Calculated results with some random noise added

The Ca_Al-V_Al complex in w-AlN was studied in approximate HSE06 (remark: Ca_Al–v_Al(+2) can rearrange into a lower defect; the host may rearrange around Ca_Al–v_Al(+2); Ca_Al–v_Al(+1) can rearrange into a lower defect; the host may rearrange around Ca_Al–v_Al(+1); Ca_Al–v_Al can rearrange into a lower defect), where its position of the +2/+1 level above the VBM equals 0.64 eV.
Within approximate HSE06, interstitial F immediately neighbouring the F_i defect in crystalline InGaZnO4, with Ga and Zn ordered in rows is found to have a ε(0/-2) referenced to the valence band edge of 1.55 eV.
Interstitial F beside Li substituting for Ga in alpha-GaN was studied in approximate HSE06 (remark: Li_Ga–F_i(0) can rearrange into a lower defect; Li_Ga–F_i can rearrange into a lower defect), where its transition level for 0/-1 relative to the VBM equals 1.24 eV.
La in place of one Hf atom beside a F atom occupying an O site in HfSiO4 (space group I41/amd) was studied in approximate HSE06, where its (+1/0) level measured from the valence band maximum equals 0.38 eV.
A complex of lanthanum replacing a zirconium atom and strontium on the zirconium site in monoclinic ZrO2 was studied in approximate HSE06 (remark: the host may rearrange around La_Zr–Sr_Zr(0); the host may rearrange around La_Zr–Sr_Zr(-1)), where its ε(0/-1) above the valence band maximum equals 1.19 eV.
A V_B vacancy beside carbon in place of one boron atom in cubic BN was studied in approximate HSE06, where its transition level above valence band (+1/0) equals 0.84 eV.
Within approximate HSE06, a single O interstitial immediately neighbouring substitutional Si on the In site in cubic In2O3 is found to have a E(+2/+1) − E_VBM of 0.34 eV.
Within approximate HSE06, Sn on Si's site in α-quartz SiO2 is found to have a thermodynamic charge transition level (0/-1) from the valence band of 5.82 eV.
Within approximate HSE06, the Li_Mg-H_i complex in rock-salt MgO is found to have a (0/-2) level measured from the valence band maximum of 6.13 eV.
Within approximate HSE06, the Al-on-La substitution next to F on the O sublattice in hexagonal La2O3 (remark: a level of Al_La–F_O(-1) may be missing) is found to have a thermodynamic charge transition level (0/-1) from the valence band of 5.17 eV.
A nearest-neighbor pair of a missing Zn atom and a N_Se substitution in zinc-blende ZnSe was studied in approximate HSE06 (remark: the host may rearrange around N_Se–v_Zn(+1); N_Se–v_Zn can rearrange into a lower defect), where its transition level above valence band (+1/-2) equals 0.99 eV.
The Y_Ca-H_i complex in fluorite CaF2 was studied in approximate HSE06 (remark: the host may rearrange around Y_Ca–H_i(-1)), where its ε(0/-1) above the valence band maximum equals 9.1 eV.
Mg on Sc's site next to N on O's site in bixbyite Sc2O3 was studied in approximate HSE06, where its +2/+1 level relative to the VBM equals 2.2 eV.
Within approximate HSE06, a complex of a Sb_Si substitution and a Ge vacancy in SiGe, ordered as zinc blende (the real alloy is random) (remark: Sb_Si–v_Ge(+1) can rearrange into a lower defect; Sb_Si–v_Ge(0) can rearrange into a lower defect; Sb_Si–v_Ge can rearrange into a lower defect; at or just beyond a band edge in HSE06) is found to have a transition level for +1/0 relative to the VBM of 0.07 eV.
Within approximate HSE06, In on Hf's site next to Sr on Hf's site in monoclinic HfO2 (remark: the host may rearrange around In_Hf–Sr_Hf(0); the host may rearrange around In_Hf–Sr_Hf(-1)) is found to have a ε(0/-1) above the valence band maximum of 1.01 eV.
Within approximate HSE06, a complex of Al on the Hf site and F on the O site in HfZrO4 (space group Pc) (an ordered alloy) is found to have a ε(-1/-2) referenced to the valence band edge of 5.49 eV.
A complex of a Cl atom occupying a S site and an O_S substitution in bulk 2H-WS2 was studied in approximate HSE06 (remark: at or just beyond a band edge in HSE06), where its position of the 0/-1 level above the VBM equals 1.55 eV.
O on Se's site next to P on Se's site in 2H-WSe2 was studied in approximate HSE06, where its transition level for 0/-1 relative to the VBM equals 0.12 eV.
Al at an Y site paired with a Ge_Y substitution in C-type Y2O3 was studied in approximate HSE06, where its ε(+1/-1) − E_V equals 3.49 eV.
Within approximate HSE06, the first-neighbour pair formed by Cu substituting for Ga and the As-on-Ga substitution in zinc-blende GaAs (remark: at or just beyond a band edge in HSE06) is found to have a (-1/-2) level measured from the valence band maximum of 1.67 eV.
Al substituting for Si as a nearest neighbour of substitutional Mg on the Si site in β-Si3N4 (space group P63/m) was studied in approximate HSE06, where its 0/-1 level, VBM-referenced equals 0.57 eV.
Within approximate HSE06, an oxygen atom at an interstitial site beside carbon replacing an aluminum atom in α-Al2O3 is found to have a transition level above valence band (-1/-3) of 5.03 eV.
Pt replacing a Si atom beside Ge in place of one Si atom in diamond cubic Si (space group Fd-3m) was studied in approximate HSE06, where its E(+1/0) − E_VBM equals -0.15 eV.
The O monovacancy adjacent to the O vacancy in zircon-type ZrSiO4 was studied in approximate HSE06, where its energy of the -2/-3 transition above the valence band top equals 5.93 eV.
Mg on Ti's site next to a vacancy of O in anatase TiO2 was studied in approximate HSE06 (remark: Mg_Ti–v_O(+2) is lower with its parts further apart; the host may rearrange around Mg_Ti–v_O(+2)), where its location of ε(+2/0) above the valence band edge equals 1.63 eV.
Within approximate HSE06, the As-on-Ge substitution and a single As atom replacing Ge side by side in rutile GeO2 (space group P42/mnm) is found to have a location of ε(+2/0) above the valence band edge of 2.74 eV.
A single P atom replacing Si next to Be at a site normally held by Si in 4H-SiC (space group P63mc) was studied in approximate HSE06 (remark: at or just beyond a band edge in HSE06), where its thermodynamic +1/0 level above the valence band equals 0.23 eV.
Si on As's site next to a vacancy of B in cubic BAs (space group F-43m) was studied in approximate HSE06, where its transition level above valence band (0/-1) equals 0.75 eV.
The nearest-neighbour configuration of B at a site normally held by C and a single C vacancy in C (space group Fd-3m) was studied in approximate HSE06, where its transition level above valence band (-1/-2) equals 4.1 eV.
Within approximate HSE06, a nearest-neighbor pair of substitutional sodium on the strontium sublattice and sodium in place of one strontium atom in tetragonal SrTiO3 (space group I4/mcm) (remark: sensitive to the host's soft mode; the perfect host can distort, which the reference lacks; the host may rearrange around Na_Sr–Na_Sr(0)) is found to have a E(0/-2) − E_VBM of 0.41 eV.